Machine-learning estimates for possibly hypothetical materials.

- orthorhombic TiGe2 (010)/trigonal La2O3 (0001) interface: ML-r²SCAN+rVV10 (remark: this method failed a lab check) work of separation W_sep 1.02 J/m²